{"formula": "interface of InAlAs (68.75% In) with Al0.375Ga0.625As0.75P0.25 grown on GaAs(001)", "xc": "ML-HSE06+SOC", "remark": "this method failed a lab check", "electron barrier from the first layer into the second [eV]": 0.48}
{"formula": "interface of GaSb with InGaP (56.25% In) grown on In0.125Al0.875Sb(001)", "xc": "ML-HSE06+SOC", "remark": "this method failed a lab check", "electron barrier from the first layer into the second [eV]": -0.41}
{"formula": "Al0.125Ga0.875As/AlP on In0.4375Ga0.5625P(001)", "xc": "ML-HSE06+SOC", "remark": "this method failed a lab check", "electron barrier from the first layer into the second [eV]": -0.44}
{"formula": "interface of CdS0.375Se0.5625Te0.0625 with ZnMgTe (87.5% Zn) grown on InP(001)", "xc": "ML-HSE06+SOC", "remark": "this method failed a lab check", "electron barrier from the first layer into the second [eV]": 1.46}
{"formula": "interface of Al0.1875Ga0.8125As0.25Sb0.75 with In0.1875Ga0.8125As0.9375Sb0.0625 grown on InP(001)", "xc": "ML-HSE06+SOC", "remark": "this method failed a lab check", "electron barrier from the first layer into the second [eV]": -0.71}
{"formula": "interface of CdS0.125Se0.5625Te0.3125 with InSb grown on CdSe(001)", "xc": "ML-HSE06+SOC", "remark": "this method failed a lab check", "electron barrier from the first layer into the second [eV]": 0.30}
{"formula": "interface of ZnCdTe (25% Zn) with InAsP (50% P) grown on InP(001)", "xc": "ML-HSE06+SOC", "remark": "this method failed a lab check", "electron barrier from the first layer into the second [eV]": -0.79}
{"formula": "interface of GaAsP (50% P) with In0.125Al0.875As0.6875Sb0.3125 grown on In0.125Al0.875As(001)", "xc": "ML-HSE06+SOC", "remark": "this method failed a lab check", "electron barrier from the first layer into the second [eV]": 0.01}
{"formula": "interface of AlGaAs (81.25% Al) with InAlAs (18.75% In) grown on In0.625Al0.375As(001)", "xc": "ML-HSE06+SOC", "remark": "this method failed a lab check", "electron barrier from the first layer into the second [eV]": 0.10}
{"formula": "In0.1875Al0.8125As/AlAs on In0.375Ga0.625As(001)", "xc": "ML-HSE06+SOC", "remark": "this method failed a lab check", "electron barrier from the first layer into the second [eV]": -0.16}
{"formula": "Ge/Hg0.625Zn0.375Te on GaAs(001)", "xc": "ML-HSE06+SOC", "remark": "this method failed a lab check", "electron barrier from the first layer into the second [eV]": -0.28}
{"formula": "interface of In0.0625Al0.25Ga0.6875N with GaN grown on Al0.5625Ga0.4375N(0001)", "xc": "ML-HSE06+SOC", "remark": "this method failed a lab check", "electron barrier from the first layer into the second [eV]": -0.08}